Approximate values from a learned model for materials that may not exist (not first-principles results):

We ran ML-r2SCAN meta-GGA on CoRh₃Ca₂Si₄ (space group #115) and found that its ε″ (interband, 1.25 eV) is 29.9.
When VTa₃S₁₆ (space group #63) is calculated with ML-r2SCAN meta-GGA, the ε″ (interband, 1.25 eV) is 6.0.